crystalline Zr3Nb/a-ZrO2 stack, interfacial oxygen 4.5 nm⁻²
functional: ML-r²SCAN
remark: a learned potential made the glass
ideal work of separation with unrelaxed surfaces: 3.63 J/m2

crystalline HfWN2/a-SiO2 stack
functional: ML-r²SCAN
remark: a learned potential made the glass
ideal work of separation with unrelaxed surfaces: 0.70 J/m2

crystalline Ti3Mg/a-HfO2 stack, interfacial oxygen 7 nm⁻²
functional: ML-r²SCAN
remark: a learned potential made the glass
ideal work of separation with unrelaxed surfaces: 3.33 J/m2

AuMn/a-HfO2 stack, interfacial oxygen 2 nm⁻²
functional: ML-r²SCAN
remark: a learned potential made the glass
ideal work of separation with unrelaxed surfaces: 1.99 J/m2

crystalline Pt3ZrN4/a-ZrO2 stack, interfacial oxygen 7 nm⁻²
functional: ML-r²SCAN
remark: a learned potential made the glass
ideal work of separation with unrelaxed surfaces: 3.50 J/m2

SiZn/a-HfO2 stack
functional: ML-r²SCAN
remark: a learned potential made the glass
ideal work of separation with unrelaxed surfaces: 1.53 J/m2

AuMo/a-SiO2 stack
functional: ML-r²SCAN
remark: a learned potential made the glass
ideal work of separation with unrelaxed surfaces: 0.20 J/m2

Al3Cr/a-SiO2 stack
functional: ML-r²SCAN
remark: a learned potential made the glass
ideal work of separation with unrelaxed surfaces: 0.61 J/m2

Pd3Ga/a-ZrO2 stack
functional: ML-r²SCAN
remark: a learned potential made the glass
ideal work of separation with unrelaxed surfaces: 0.95 J/m2

largely disordered NbPt/a-Al2O3 stack
functional: ML-r²SCAN
remark: a learned potential made the glass
ideal work of separation with unrelaxed surfaces: 3.03 J/m2

largely disordered NiZr/a-HfO2 stack
functional: ML-r²SCAN
remark: a learned potential made the glass
ideal work of separation with unrelaxed surfaces: 3.82 J/m2

HfSn/a-ZrO2 stack
functional: ML-r²SCAN
remark: a learned potential made the glass
ideal work of separation with unrelaxed surfaces: 2.08 J/m2

HfAu/a-SiO2 stack
functional: ML-r²SCAN
remark: a learned potential made the glass
ideal work of separation with unrelaxed surfaces: 1.44 J/m2

GaNb/a-ZrO2 stack
functional: ML-r²SCAN
remark: a learned potential made the glass
ideal work of separation with unrelaxed surfaces: 1.29 J/m2

Rh3Ta/a-ZrO2 stack, interfacial oxygen 7 nm⁻²
functional: ML-r²SCAN
remark: a learned potential made the glass
ideal work of separation with unrelaxed surfaces: 3.27 J/m2

Pt3Mo/a-ZrO2 stack
functional: ML-r²SCAN
remark: a learned potential made the glass
ideal work of separation with unrelaxed surfaces: 2.08 J/m2